Properties predicted by machine learning for materials that may not exist (not first-principles results):

Ge2P2S6 (R-3) | ML-r2SCAN+rVV10 | m_h* (ab plane) 1.03 m_e
LaCrNbO6 (P-31c) | ML-r2SCAN+U | m_h* (ab plane) 4.5 m_e
MgSnN2 (I-42d) | ML-r2SCAN meta-GGA | m_h* (ab plane) 1.51 m_e
Ac2AsH2Br (P-3m1) | ML-r2SCAN meta-GGA | m_h* (ab plane) 0.74 m_e
FCl (I4/mmm) | ML-r2SCAN+rVV10 | m_h* (ab plane) 3.10 m_e
AcGeNiO6 (P312) | ML-r2SCAN+U | m_h* (ab plane) 4.0 m_e
NaSr3NbO6 (R-3c) | ML-r2SCAN meta-GGA | m_h* (ab plane) 5.5 m_e
Sr2TlTaO6 (R-3) | ML-r2SCAN meta-GGA | m_h* (ab plane) 1.60 m_e
KAuGa2S4 (P3_1) | ML-r2SCAN meta-GGA | m_h* (ab plane) 1.97 m_e
Cd2SnMoP2O12 (P4mm) | ML-r2SCAN+U | m_h* (ab plane) 2.94 m_e
Tl2SrTa2O7 (I4_1/amd) | ML-r2SCAN meta-GGA | m_h* (ab plane) 1.00 m_e
Y2(ZrN2)3 (R-3c) | ML-r2SCAN meta-GGA | m_h* (ab plane) 0.68 m_e